Machine-learning estimates, not calculations

With estimated r²SCAN+rVV10, we obtain for a V2AlC(0001)/BeSe(110) junction (remark: this method failed a lab check: work of separation) an interfacial work of separation of 2.16 J/m². Calculations on a HfSiO4(100)/MgAl2C2(0001) junction with estimated r²SCAN+rVV10 yield an interfacial work of separation of 1.27 J/m².